Surrogate-model predictions

Crystal & Functional & Remark & Result \\
\hline
Fd-3m ZrMo2 (100)/Im-3m Nb (100) interface & ML-r2SCAN+rVV10 & - & interface separation energy 4.96 J/m^2 \\
Pm-3m YZn (110)/P-3m1 ZrTe2 (0001) interface & ML-r2SCAN+rVV10 & - & interface separation energy 1.54 J/m^2 \\
P-3m1 SiTe2 (0001)/P63/mcm Hf5Ge3 (10-11) interface & ML-r2SCAN+rVV10 & - & interface separation energy 2.39 J/m^2 \\
P3221 CaIr2P2 (10-10)/Pm-3m Ca3BiN (100) interface & ML-r2SCAN+rVV10 & - & interface separation energy 1.58 J/m^2 \\
Pm-3m TmMg(110) on Fd-3m Si(100) & ML-r2SCAN+rVV10 & this method failed a lab check: work of separation & interface separation energy 2.76 J/m^2 \\
Cd(0001) on RuSi(110) (caesium chloride structure) & ML-r2SCAN+rVV10 & this method has passed no lab check, and failed one on pairs that react & work of interfacial separation per unit area 1.56 J/m^2 \\
Pnma Co2Si (101)/F-43m CdS (111)B interface & ML-r2SCAN+rVV10 & this method failed a lab check: work of separation & interface separation energy 1.93 J/m^2 \\
Immm Ti3B4 (001)/Ibam Ba2ZnSb2 (110) interface & ML-r2SCAN+rVV10 & this method failed a lab check: work of separation & interface separation energy 1.01 J/m^2 \\
Fm-3m ZrO2(111) on P63/mmc K3Bi(0001) & ML-r2SCAN+rVV10 & - & interface separation energy 0.52 J/m^2 \\
B-terminated ScB2 (11−21) with a Hf (0001) overlayer & ML-r2SCAN+rVV10 & this method has passed no lab check, and failed one on pairs that react & work of interfacial separation per unit area 4.99 J/m^2 \\
C2/m TiO(20-1) on Fm-3m CrN(100) & ML-r2SCAN+rVV10 & this method failed a lab check: work of separation & interface separation energy 3.65 J/m^2 \\
Pa-3 PdAs2(111) on P63/mmc Nb2GaC(0001) & ML-r2SCAN+rVV10 & - & interface separation energy 3.91 J/m^2 \\
Fm-3m YH2 (111)/Pn-3m SiC2N4 (111) interface & ML-r2SCAN+rVV10 & this method failed a lab check: work of separation & interface separation energy 1.2 J/m^2 \\
I-4 Zr3Te (110)/P42/mnm ZnF2 (100) interface & ML-r2SCAN+rVV10 & this method failed a lab check: work of separation & interface separation energy 2.86 J/m^2 \\
P63/mmc Ti2AlC (0001)/P63mc AlN (10-10) interface & ML-r2SCAN+rVV10 & this method failed a lab check: work of separation & interface separation energy 3 J/m^2 \\
Pnma PtSi(100) on Pm-3m SrTl(100) & ML-r2SCAN+rVV10 & - & interface separation energy 2.39 J/m^2 \\
Pm-3m TmAu (111)/Fd-3m C (111) interface & ML-r2SCAN+rVV10 & this method failed a lab check: work of separation & interface separation energy 3.28 J/m^2 \\
P6/mmm SrPd5 (0001)/Fm-3m Pb (100) interface & ML-r2SCAN+rVV10 & - & interface separation energy 2.63 J/m^2 \\
I4/mmm In (001)/Pmc21 AlInN2 (010) [wurtzite (10-10)] interface & ML-r2SCAN+rVV10 & this method failed a lab check: work of separation & interface separation energy 1.62 J/m^2 \\
P6/mmm YSi2 (10-11)/Fd-3m YRh2 (100) interface & ML-r2SCAN+rVV10 & - & interface separation energy 3.57 J/m^2 \\
Pm-3m TaIr3(100) on Pnma Sb2Se3(100) & ML-r2SCAN+rVV10 & this method failed a lab check: work of separation & interface separation energy 2.87 J/m^2 \\
Fd-3m LuIr2(110) on F-43m AlP(110) & ML-r2SCAN+rVV10 & this method failed a lab check: work of separation & interface separation energy 3.18 J/m^2 \\
P-3m1 MgI2 (0001)/P3121 Se (10-10) interface & ML-r2SCAN+rVV10 & - & interface separation energy 0.16 J/m^2 \\
C49-structured TiSi2 (010) with a Fe (110) overlayer & ML-r2SCAN+rVV10 & this method has passed no lab check, and failed one on pairs that react & work of interfacial separation per unit area 3.93 J/m^2 \\
P4/nmm PaAs2 (001)/I-42d CdSnP2 (100) interface & ML-r2SCAN+rVV10 & this method failed a lab check: work of separation & interface separation energy 1.09 J/m^2 \\
Pnma Ca2Ge (001)/P212121 ZnO2H2 (001) interface & ML-r2SCAN+rVV10 & - & interface separation energy 1.5 J/m^2 \\
P-3m1 Sc2C (0001)/P63/mmc V2AlC (0001) interface & ML-r2SCAN+rVV10 & - & interface separation energy 3.47 J/m^2 \\
Pm-3m Ni3Si (110)/R-3m RbTbSe2 (10-11) interface & ML-r2SCAN+rVV10 & this method failed a lab check: work of separation & interface separation energy 1.31 J/m^2 \\
P-3m1 PtSe2 (0001)/R-3m Sb (0001) interface & ML-r2SCAN+rVV10 & - & interface separation energy 0.36 J/m^2 \\
P63/mmc Tm (10-10)/Im-3m W (110) interface & ML-r2SCAN+rVV10 & - & interface separation energy 3.54 J/m^2 \\
Pnma SrCaSn(100) on C2/c LiTa3O8(110) & ML-r2SCAN+rVV10 & - & interface separation energy 1.2 J/m^2 \\
Pt(001) on TiC(110) (rock salt structure) & ML-r2SCAN+rVV10 & this method has passed no lab check, and failed one on pairs that react & work of interfacial separation per unit area 4.94 J/m^2 \\